ML-r2SCAN+rVV10 predicts that Ca3Cd3As2P2 in Ibam has an electron effective mass of 0.223 m₀.
ML-r2SCAN+rVV10 gives silicon aluminum calcium boron oxynitride glass (Al/(Si+Al+Ca+B) = 0.25, Ca/(Si+Al+Ca+B) = 0.19, B/(Si+Al+Ca+B) = 0.12, N/(N+O) = 0.41) (remark: a learned potential made the glass) a formation energy of -2.27 eV per atom.
ML-r2SCAN predicts that Zn₂Si₂Sb₃P in C2 has a shear modulus G of 39.4 GPa.
ML-r2SCAN+rVV10 with HSE06 band edges predicts that R-3m TlBiS2(0001) on Pnnm FeP2(001), fit 2 has a band offset VBM(TlBiS₂) − VBM(FeP₂) of 0.31 eV.
ML-r2SCAN predicts that the (010) surface of Nb2PdTe6 in C2/m has a surface energy per unit area of 0.20 J m⁻².
ML-r2SCAN predicts that SrZn₈Au₄ in I4/mmm has a shear modulus G of 28.1 GPa.
ML-r2SCAN+rVV10 gives SiSF₈ in R3 a predicted energy band gap of 5.79 eV.
ML-r2SCAN+rVV10 predicts that trigonal HfTe₂(0001) grown on tetragonal KAlF₄(102), coincidence cell 3 (remark: this method failed a lab check) has a work per unit area to separate the interface into two free surfaces of 0.19 J m⁻².
ML-r2SCAN+rVV10 with HSE06 band edges predicts that I41md NbAs(001) on R-3 CrCl3(0001) (remark: this method failed a lab check) has a ΦBn of 0.95 eV.
ML-r2SCAN+rVV10 gives the interface between Co(0001) and TaN-terminated Ta₂N(101̄1) (remark: this method failed a lab check) a reversible work per unit area to separate the interface into two free surfaces of 3.25 J m⁻².
ML-r2SCAN+rVV10 gives the Bi(0001)/monolayer GeSe junction a work per unit area to rigidly separate the interface of 0.40 J m⁻².
ML-r2SCAN+rVV10 with HSE06 band edges predicts that Fm-3m Na2O(111) on R3m MoS2(0001) has a band offset VBM(Na₂O) − VBM(MoS₂) of 0.19 eV.
ML-HSE06 predicts that Na₂Be(SeO₄)₂·2H₂O in P1̄ has a high-frequency dielectric constant of 2.47.
ML-r2SCAN with HSE06's shift gives Nb₀.₄₅Ti₀.₃₂Ta₀.₂₃O₂.₃₄ glass (remark: a learned potential made the glass; this method failed a lab check) a predicted Tauc band gap of 4.16 eV.
ML-DD-r2SCANH with spin-orbit coupling gives Ba2Sr(PO4)2 in R-3m a predicted energy band gap of 9.11 eV.
ML-r2SCAN predicts that SrGa₄Al₃ in P4/mmm has an E_form of -0.24 eV per atom.